Values estimated by a neural network.

When Fr2CrO3(SO4) [P21/c] is calculated with ML-r2SCAN shifted to the HSE06 gap, the direct absorption at 589 nm is 0.0 per μm. We ran ML-r2SCAN on ScP6Fe6 [Immm] and found that its cohesive energy is 4.53 eV/atom.